Ge8H15PdC8O4 (Pna21) by ML-r2SCAN+SOC => spin-splitting strength α in the conduction band 0.0834 eV Å
K2TlInCl6 (P21/c) by ML-r2SCAN+SOC => spin-splitting strength α in the conduction band 0.0000 eV Å